Estimated by a model fitted to DFT

Cu(110) on top of TiSb2(110) was studied in estimated r2SCAN+rVV10, where its separation work equals 2.34 J/m^2.

Within estimated r2SCAN+rVV10, P63/mmc Ru(0001) on Fd-3m LaRu2(110) is found to have a separation work of 4.1 J/m^2.

Within estimated r2SCAN+rVV10, P-3m1 CaZn2P2(0001) on R-3m Bi2Te3(0001) is found to have a separation work of 0.39 J/m^2.

Within estimated r2SCAN+rVV10, NiSb2(101) on top of Pt3Si(110) is found to have a separation work of 2.04 J/m^2.

Within estimated r2SCAN+rVV10, Cr3C(001) on top of rhombohedral GeTe(11-20) (remark: this method failed a lab check: work of separation) is found to have a separation work of 2.82 J/m^2.

NdTe(100) on top of PbTe(100) was studied in estimated r2SCAN+rVV10 (remark: this method failed a lab check: work of separation), where its separation work equals 0.89 J/m^2.

Within estimated r2SCAN+rVV10, Pm-3m Ba3SnO(110) on Cmcm ScGe(001) is found to have a separation work of 0.81 J/m^2.

Fm-3m Ir(100) on Pm-3m TmTl(111) was studied in estimated r2SCAN+rVV10, where its separation work equals 4.06 J/m^2.

Within estimated r2SCAN+rVV10, ZnF2(101) on top of LiI(110) is found to have a separation work of 0.67 J/m^2.

Within estimated r2SCAN+rVV10, Ti8C5(01-15) on top of AlN(10-10) (remark: this method failed a lab check: work of separation) is found to have a separation work of 3.07 J/m^2.

Within estimated r2SCAN+rVV10, PtSe2(0001) on top of hexagonal MoS2(0001) (remark: this method failed a lab check: work of separation) is found to have a separation work of 0.32 J/m^2.

Ir(111) on N-ended TaN(0001) (tungsten carbide structure) was studied in estimated r2SCAN+rVV10 (remark: this method has passed no lab check, and failed one on pairs that react), where its ideal work of separation (W_sep) equals 2.52 J/m^2.

Within estimated r2SCAN+rVV10, Pd7Se2(10-1) on top of NbPd3(001) is found to have a separation work of 4.48 J/m^2.

Within estimated r2SCAN+rVV10, Be(0001) on top of LaSn3(100) is found to have a separation work of 1.88 J/m^2.

Within estimated r2SCAN+rVV10, P-3m1 Sc2C(0001) on Fd-3m LuRh2(111) is found to have a separation work of 3.81 J/m^2.

Within estimated r2SCAN+rVV10, WC(11-20) on top of LaGaO3(001) (remark: this method failed a lab check: work of separation) is found to have a separation work of 2.01 J/m^2.

Within estimated r2SCAN+rVV10, La2BiO2(101) on top of MoP(10-11) is found to have a separation work of 1.69 J/m^2.

CoGa3(111) on top of hexagonal C(0001) was studied in estimated r2SCAN+rVV10, where its separation work equals 0.34 J/m^2.

P63/mmc Co(10-10) on Pm-3m LuMg(111) was studied in estimated r2SCAN+rVV10, where its separation work equals 3.36 J/m^2.

LaGa2(10-11) on top of Cu(110) was studied in estimated r2SCAN+rVV10, where its separation work equals 2.39 J/m^2.

Within estimated r2SCAN+rVV10, La2BiO2(103) on top of Hf(10-11) is found to have a separation work of 2.28 J/m^2.

RbAu(100) on top of SrSnO3(010) was studied in estimated r2SCAN+rVV10, where its separation work equals 1.18 J/m^2.

Within estimated r2SCAN+rVV10, ZrTe3(10-1) on top of YScO3(100) (remark: this method failed a lab check: work of separation) is found to have a separation work of 0.93 J/m^2.

P63/mmc Zr(10-11) on Fm-3m NaI(110) was studied in estimated r2SCAN+rVV10 (remark: this method failed a lab check: work of separation), where its separation work equals 0.78 J/m^2.

Within estimated r2SCAN+rVV10, PdGa(111) on top of Sr2NI(0001) (remark: this method failed a lab check: work of separation) is found to have a separation work of 0.55 J/m^2.

Within estimated r2SCAN+rVV10, Nb3Au(111) on top of TiSi(001) is found to have a separation work of 3.88 J/m^2.

Pd(100) on top of NbAs(101) was studied in estimated r2SCAN+rVV10, where its separation work equals 3.73 J/m^2.

body-centered cubic W(110) on top of AlGaN2(100) [wurtzite (11-20)] was studied in estimated r2SCAN+rVV10 (remark: this method failed a lab check: work of separation), where its separation work equals 3.01 J/m^2.

Within estimated r2SCAN+rVV10, Ru(10-11) on top of Pd3Sn(110) is found to have a separation work of 3.8 J/m^2.

Within estimated r2SCAN+rVV10, ZnSnAs2(110) on top of Sb2Se3(100) is found to have a separation work of 0.37 J/m^2.

Within estimated r2SCAN+rVV10, R-3c Ti2O3(11-20) on Immm Na2PtO2(011) (remark: this method failed a lab check: work of separation) is found to have a separation work of 0.54 J/m^2.

Fm-3m YH2(111) on Fm-3m MgSe(100) was studied in estimated r2SCAN+rVV10 (remark: this method failed a lab check: work of separation), where its separation work equals 0.8 J/m^2.